compound; space group; case; functional; remark; result
YCu2 on 4H-SiC(0001); -; -; ML-r2SCAN with HSE06 band edges; this method failed a lab check; n-type Schottky barrier height 1.31 eV
VSi2; P6/mmm; (21-30) surface; an ML model of the study of adsorption in HSE06 (starting from r2SCAN+rVV10's structures); -; energy of adsorption of CO from the Heyd–Scuseria–Ernzerhof (HSE06) functional -1.65 eV